ZnSe(100) on Os(0001), lattice match 2; ML-r2SCAN+rVV10 (remark: this method failed a lab check); work of separation (WoS) 2.39 J/m2
Sr4Hf3SnO12 (P-1), Sb on Sn's site, in the growth that favours it most; ML-r2SCAN with HSE06 band edges (remark: further charges may be stable); formation energy (EF = Eg/2) -0.45 eV
CoRe on amorphous ZrO2; ML-r2SCAN (remark: a learned potential made the glass; this method failed a lab check); effective metal work function 4.38 eV
orthorhombic Hg1 Li2 Se4 Si1 (Pmn21, no. 31); ML-r2SCAN+rVV10; effective mass of electrons 0.263 m_0
triclinic Cd3 Cr3 P4 Te16 (P-1, no. 2); ML-r2SCAN+U; bulk modulus B 23.0 GPa
VPd2/Si(001) interface, with Au segregated at the interface; ML-r2SCAN with HSE06 band edges (remark: this method failed a lab check); n-type SBH 0.65 eV
Ra3WO6 (Fm-3m); ML-HSE06; predicted electronic band gap 3.93 eV
orthorhombic Cd4 Se8 Sn1 Zn3 (Ibam, no. 72); ML-r2SCAN+rVV10; εs 19.9